Machine-learning estimates, not calculations

monoclinic ZrO₂, complex of a substitutional aluminum impurity at the zirconium site and an iron interstitial (Al_Zr–Feᵢ)
functional: ML-hybrid DFT (HSE06)
remark: shallow levels aren't counted
transition level ε(2-/1-) measured from the VBM: 5.2 eV

monoclinic Ga₂O₃, complex of a substitutional magnesium impurity at the gallium site and a manganese interstitial (Mg_Ga–Mnᵢ)
functional: ML-predicted hybrid DFT (HSE06)
remark: shallow levels aren't counted
transition level ε(1+/2+) measured from the VBM: 1.89 eV

anatase TiO₂ (space group #141), complex of a substitutional sodium impurity at the titanium site and a substitutional phosphorus impurity at the titanium site (Na_Ti–P_Ti)
functional: ML-predicted hybrid DFT (HSE06)
pair binding energy (> 0 is attractive) for Na_Ti× + P_Ti• ⇌ (Na_Ti–P_Ti)•: 0.76 eV

diamond cubic Si, complex of a substitutional strontium dopant and a substitutional tellurium dopant (Sr_Si–Te_Si)
functional: estimated hybrid DFT (HSE06)
remark: shallow levels aren't counted
transition level ε(0/1+) measured from the VBM: 0.43 eV